According to ML-r2SCAN with HSE06's shift, non-crystalline Al–Si–La–O (20.2 at.% Al, 9.5 at.% Si, 8.4 at.% La and 61.9 at.% O) (remark: a learned potential made the glass; this method failed a lab check) has a predicted Tauc band gap of 6.40 eV. According to ML-HSE, CdZn3Sb2N6(10-1) surface in #4 (from the bulk band edges) has an ionization potential of 5.97 eV.